Estimated by a model fitted to DFT

Calculations on interstitial vanadium diffusion in fluorite-type CaF$_{2}$ in Fm$\bar{3}$m, No. 225 (q = +5) with ML-predicted hybrid DFT (HSE06) yield a migration barrier of 2.57 eV.

Calculations on the Nb-Ge pair (NbAl–GeAl) in AlN with ML-hybrid DFT (HSE06) yield a binding energy (positive if they attract) (between neutral defects) of 1.06 eV.

With ML-DFT (r2SCAN), we obtain for C-vacancy-assisted migration of C-site S in 4H-SiC in P6$_{3}$mc, No. 186 (q = +2) a migration barrier of 4.55 eV.

With ML-hybrid DFT (HSE06), we obtain for the Si-Mg pair (SiTi–MgTi) in rutile TiO$_{2}$ in P4$_{2}$/mnm, No. 136 a binding energy (positive if they attract) (between neutral defects) of 0.43 eV.

With surrogate hybrid DFT (HSE06), we obtain for Be on Ga's site next to interstitial Cl in zinc-blende GaSb in F-43m (remark: shallow levels aren't counted) a transition level above valence band (0/-1) of 0.66 eV.

Calculations on Ag migration by the interstitial mechanism in GeO2 in P3121 (α-quartz, charge 0) with ML-predicted hybrid DFT (HSE06) yield a migration barrier of 0.19 eV.

Calculations on the F-B pair (FO–BSn) in rutile SnO$_{2}$ in P4$_{2}$/mnm, No. 136 with surrogate hybrid DFT (HSE06) yield a binding energy (positive if they attract) (B_Sn(0) + F_O(+1) → B_Sn–F_O(+1)) of 0.8 eV.

With estimated hybrid DFT (HSE06), we obtain for the H-W pair (H$_\text{i}$–W$_\text{Zr}$) in monoclinic ZrO$_{2}$ in P2$_{1}$/c, No. 14 a binding energy (positive if they attract) (W_Zr(-1) + H_i(-1) → W_Zr–H_i(-2)) of 0.04 eV.

Calculations on the Cr-Ti pair (Cr$_\text{i}$–Ti$_\text{Ga}$) in GaN with ML-estimated hybrid DFT (HSE06) yield a binding energy (positive if they attract) (Fermi level at mid-gap) of -0.21 eV.

Calculations on the La-Cl pair (LaCd–ClTe) in CdTe with estimated hybrid DFT (HSE06) yield a binding energy (positive if they attract) (Cl_Te(+1) + La_Cd(+1) → Cl_Te–La_Cd(+2)) of -0.07 eV.

With ML-estimated hybrid DFT (HSE06), we obtain for the Zr-Mg pair (ZrSi–MgSi) in beta-Si$_{3}$N$_{4}$ (remark: shallow levels aren't counted) a transition level above valence band (+1/0) of 0.16 eV.

With surrogate hybrid DFT (HSE06), we obtain for interstitial H next to interstitial vanadium (V, which isn't a vacancy) in rhombohedral LaAlO3 in R-3c a binding energy (positive if they attract) (H_i(+1) + vanadium_i(+3) → H_i–vanadium_i(+4)) of -0.14 eV.

Calculations on the vacancy-K pair (VSi–KSi) in alpha-quartz SiO$_{2}$ with surrogate hybrid DFT (HSE06) yield a binding energy (positive if they attract) (between neutral defects) of 5.04 eV.

Calculations on Zn on O's site next to interstitial H in wurtzite ZnO in P63mc with ML-estimated hybrid DFT (HSE06) yield a binding energy (positive if they attract) (Zn_O(+4) + H_i(+1) → Zn_O–H_i(+5)) of -1.3 eV.

Calculations on the N-Cl pair (NP–ClP) in GaP with ML-hybrid DFT (HSE06) (remark: shallow levels aren't counted) yield a transition level above valence band (+1/0) of 1.49 eV.

Calculations on the Sc-I pair (ScZr–IO) in HfZrO$_{4}$ in Pc, No. 7 (ordered arrangement of the alloy atoms) with ML-hybrid DFT (HSE06) yield a binding energy (positive if they attract) (I_O(+5) + Sc_Zr(+1) → I_O–Sc_Zr(+6)) of 1.79 eV.

Calculations on the Cu-vacancy pair (Cu$_\text{i}$–V$_\text{La}$) in hexagonal La$_{2}$O$_{3}$ with surrogate hybrid DFT (HSE06) (remark: shallow levels aren't counted) yield a transition level above valence band (0/-1) of 1.35 eV.

Calculations on the Ti-Be pair (TiHf–BeHf) in HfO$_{2}$ in Pca2$_{1}$, No. 29 with ML-predicted hybrid DFT (HSE06) (remark: shallow levels aren't counted) yield a transition level below conduction band (-3/-4) of 0.62 eV.

With ML-predicted hybrid DFT (HSE06), we obtain for the Si-Ba pair (SiGa–BaZn) in InGaZnO$_{4}$ in P2/m, No. 10 (ordered arrangement of the alloy atoms) a binding energy (positive if they attract) (between neutral defects) of 0.26 eV.

Calculations on Al-vacancy-assisted migration of Al-site Sr in AlAs (q = -4) with estimated DFT (r2SCAN) yield a migration barrier of 2.26 eV.

Calculations on interstitial F next to interstitial Na in θ-Al2O3 in C2/m with ML-hybrid DFT (HSE06) yield a binding energy (positive if they attract) (F_i(0) + Na_i(+1) → F_i–Na_i(+1)) of 0.34 eV.

Calculations on Be on Ga's site next to Ta on Ga's site in zinc-blende GaAs in F-43m with ML-predicted hybrid DFT (HSE06) yield a binding energy (positive if they attract) (Be_Ga(-1) + Ta_Ga(+1) → Be_Ga–Ta_Ga(0)) of 0.31 eV.

With ML-hybrid DFT (HSE06), we obtain for the S-S pair (SO–SO) in bromellite (BeO) a binding energy (positive if they attract) (S_O(0) + S_O(0) → S_O–S_O(0)) of 0.11 eV.

With ML-predicted hybrid DFT (HSE06), we obtain for the Fe-F pair (Fe$_\text{i}$–F$_\text{i}$) in Si a binding energy (positive if they attract) (Fermi level at the conduction band's bottom) of 0.59 eV.